Estimated by a model fitted to DFT

film of tetragonal Nb3B2 (100) on cubic YPd3 (100) by ML-r2SCAN+rVV10 -> work of interfacial separation 4.19 J/m2
film of cubic CoGa (110) on rhombohedral MnTiO3 (10-14) by ML-r2SCAN+rVV10 (remark: this method failed a lab check: work of separation) -> work of interfacial separation 0.98 J/m2
Ibam Ti6Ge5(010) on Fm-3m NaCl(100) by ML-r2SCAN+rVV10 (remark: this method failed a lab check: work of separation) -> work of interfacial separation 0.5 J/m2
film of hexagonal TiB2 (10-11) on trigonal Ta2N (11-2-1) by ML-r2SCAN+rVV10 -> work of interfacial separation 4.36 J/m2
P42/mnm CoGa3(001) on Fm-3m ScSb(100) by ML-r2SCAN+rVV10 -> work of interfacial separation 1.67 J/m2
film of trigonal SrMg2Sb2 (0001) on hexagonal CdS (0001)A by ML-r2SCAN+rVV10 -> work of interfacial separation 0.8 J/m2
film of hexagonal CdBr2 (0001) on monoclinic YTaO4 (010) by ML-r2SCAN+rVV10 -> work of interfacial separation 0.27 J/m2
R-3m RbTbSe2(10-11) on P42/mnm Bi2MgO6(110) by ML-r2SCAN+rVV10 -> work of interfacial separation 1.01 J/m2
P-6m2 TaN(10-10) on Fm-3m LaS(100) by ML-r2SCAN+rVV10 -> work of interfacial separation 1.97 J/m2
film of cubic Mo (100) on trigonal TiTe2 (0001) by ML-r2SCAN+rVV10 -> work of interfacial separation 2.26 J/m2
I4/mmm NbGa3(112) on I41/a CaZnF4(001) by ML-r2SCAN+rVV10 (remark: this method failed a lab check: work of separation) -> work of interfacial separation 0.85 J/m2
film of cubic CdTe (110) on rhombohedral RbTbSe2 (10-14) by ML-r2SCAN+rVV10 -> work of interfacial separation 0.38 J/m2
film of rhombohedral MoB2 (10-11) on tetragonal YB4 (100) by ML-r2SCAN+rVV10 -> work of interfacial separation 3.68 J/m2
Pm-3m CoAl(100) on F-43m ZnSe(110) by ML-r2SCAN+rVV10 (remark: this method failed a lab check: work of separation) -> work of interfacial separation 2.62 J/m2
film of tetragonal Ba4Sb2O (001) on monoclinic YTaO4 (001) by ML-r2SCAN+rVV10 -> work of interfacial separation 0.92 J/m2
C2/m NbAs2(10-1) on I4/mmm Ba2ZrS4(001) by ML-r2SCAN+rVV10 (remark: this method failed a lab check: work of separation) -> work of interfacial separation 0.56 J/m2
film of cubic FeNi3 (100) on tetragonal Nb21S8 (100) by ML-r2SCAN+rVV10 -> work of interfacial separation 4.08 J/m2
P63/mmc Zr2InN(0001) on R3m CsGeI3(11-20) by ML-r2SCAN+rVV10 (remark: this method failed a lab check: work of separation) -> work of interfacial separation 1.82 J/m2
film of hexagonal Sm (0001) on tetragonal Ni2B (101) by ML-r2SCAN+rVV10 -> work of interfacial separation 3.78 J/m2
film of cubic Mo3Ga (111) on orthorhombic Ca3GeO (011) by ML-r2SCAN+rVV10 (remark: this method failed a lab check: work of separation) -> work of interfacial separation 2.79 J/m2
film of hexagonal NbB2 (10-11) on monoclinic BaBiO3 (111) by ML-r2SCAN+rVV10 (remark: this method failed a lab check: work of separation) -> work of interfacial separation 2.65 J/m2
film of cubic BaO (100) on hexagonal PrBr3 (10-11) by ML-r2SCAN+rVV10 -> work of interfacial separation 0.29 J/m2
film of cubic CuCl (100) on tetragonal CaZnF4 (001) by ML-r2SCAN+rVV10 -> work of interfacial separation 0.54 J/m2
film of orthorhombic Cu2SnTe3 (101) on cubic MgCu2 (111) by ML-r2SCAN+rVV10 -> work of interfacial separation 1.55 J/m2